compound  theory  remark  W_sep [J/m²]
AgMg(110) bonded to BaWO4(101)  ML-r2SCAN+rVV10  this method failed a lab check  0.5
AgMg(110) bonded to LaPO4(001)  ML-r2SCAN+rVV10  this method failed a lab check  0.8
CoAl(110) on Na2O(111) (antifluorite structure)  ML-r2SCAN+rVV10  this method failed a lab check  0.6
Pt(001) on SrMoO4(112) (scheelite structure)  ML-r2SCAN+rVV10  this method failed a lab check  0.8
Ta(110) bonded to VSi-ended V3Si(001)  ML-r2SCAN+rVV10  this method failed a lab check  4.8
Ni(001) bonded to Ti2N(111)  ML-r2SCAN+rVV10  this method failed a lab check  3.9
Mg(0001) bonded to rutile-type GeO2(101)  ML-r2SCAN+rVV10  this method failed a lab check  3.0
Al3Sc(111) on TaN-ended Ta2N(−12−11) (ε-Fe2N structure)  ML-r2SCAN+rVV10  this method failed a lab check  3.1
Ir(111) bonded to TiSi-ended Ti5Si3(10−11)  ML-r2SCAN+rVV10  this method failed a lab check  5.0
Ni(001) on LiGaO2(100) (β-NaFeO2 structure)  ML-r2SCAN+rVV10  this method failed a lab check  2.2
CuAu(101) bonded to Ti-ended Ti2SC(0001)  ML-r2SCAN+rVV10  this method failed a lab check  4.1
In(101) on LaScO3(100) (orthorhombic perovskite structure)  ML-r2SCAN+rVV10  this method failed a lab check  0.8
Mg(0001) bonded to WB(110)  ML-r2SCAN+rVV10  this method failed a lab check  2.3
Sn(100) bonded to LiYF4(112)  ML-r2SCAN+rVV10  this method failed a lab check  0.3
W(110) bonded to Ti-ended Ti2GaC(0001)  ML-r2SCAN+rVV10  this method failed a lab check  5.6
Al(001) bonded to ZrSi2(001)  ML-r2SCAN+rVV10  this method failed a lab check  2.2
Na(110) bonded to NbC(001)  ML-r2SCAN+rVV10  this method failed a lab check  0.9
CoAl(110) bonded to TiSi-ended Ti5Si3(0001)  ML-r2SCAN+rVV10  this method failed a lab check  3.4
Pb(001) bonded to HfC(110)  ML-r2SCAN+rVV10  this method failed a lab check  2.2
Cd(0001) bonded to ZrO2-ended BaZrO3(001)  ML-r2SCAN+rVV10  this method failed a lab check  0.7
Ru(0001) bonded to Ti-ended Ti2AlC(0001)  ML-r2SCAN+rVV10  this method failed a lab check  5.9
Pt(001) bonded to NbB(010)  ML-r2SCAN+rVV10  this method failed a lab check  5.5
Au(111) on ThO2(110) (fluorite structure)  ML-r2SCAN+rVV10  this method failed a lab check  0.8
Pt(001) bonded to S-ended Ti2SC(0001)  ML-r2SCAN+rVV10  this method failed a lab check  2.4
K(110) bonded to V2C(110)  ML-r2SCAN+rVV10  this method failed a lab check  1.1
Li(110) on V2C(111) (ζ-Fe2N structure)  ML-r2SCAN+rVV10  this method failed a lab check  2.1
Sn(100) bonded to Ta2B(101)  ML-r2SCAN+rVV10  this method failed a lab check  3.0
RuAl(110) bonded to RuO2(100)  ML-r2SCAN+rVV10  this method failed a lab check  3.0
In(101) bonded to Pb-ended PbTiO3(100)  ML-r2SCAN+rVV10  this method failed a lab check  0.5
CuAu(101) bonded to B-ended ReB2(0001)  ML-r2SCAN+rVV10  this method failed a lab check  2.1
Nb(110) bonded to MoC(10−10)  ML-r2SCAN+rVV10  this method failed a lab check  5.8
NiAl(110) bonded to PtSi(210)  ML-r2SCAN+rVV10  this method failed a lab check  2.5